crystal & symmetry & theory & plasma energy ħω_p [eV] \\
\hline
Mg12TeSe2 & I4/m & ML-DFT-r2SCAN & 4.14 \\